Properties predicted by machine learning for real and hypothetical materials:

With an ML model of the study of adsorption in HSE06+D4 (starting from r²SCAN's structures), we obtain for the (001) surface of Al3Fe2SbO10 (Amm2) an adsorption energy of O by HSE06+D4 of 3.47 eV.
Calculations on BiNiSc2O6 (R3) with ML-r²SCAN+U (remark: without LO-TO splitting) yield a highest zone-center phonon of 595 cm-1.
With ML-HSE06 hybrid DFT, we obtain for K2TcBr4Cl2 (I4/mmm) a predicted band gap of 2.70 eV.
With ML-HSE06 hybrid DFT, we obtain for K2Ag2GeS4 (Fddd) an electronic permittivity of 4.45.
With ML-r2SCAN meta-GGA, we obtain for Ba4Be2AsN3 (C2/m) a shear modulus of 18.3 GPa.
With ML-r2SCAN meta-GGA, we obtain for Co2Se3 (C2/m) a bulk modulus of 71 GPa.
With ML-r²SCAN+rVV10, we obtain for Cs2CuP (Cmcm) an electron effective mass of 0.41 m_e.
With ML-r²SCAN with hybrid band edges, we obtain for amorphous Ba2P2O7 on GaN (remark: a learned potential made the glass; this method failed a lab check) an electron barrier of 2.84 eV.